Surrogate-model predictions

[surrogate r2SCAN+rVV10] cubic titanium nitride (100) deposited on trigonal discandium carbide (0001): work of separation (WoS) = 2.4 J/m2